Approximate values from a learned model

## Nb-Ni-Pd compound NbNi₂Pd₇ (space group Im3̄m, No. 229)
ML-r²SCAN+rVV10 results
predicted E_gap: 0.00 eV

## Ba2WO5 (space group Cmcm)
ML-DFT (r2SCAN) results
effective mass of a hole (m*_h): 3.4 mₑ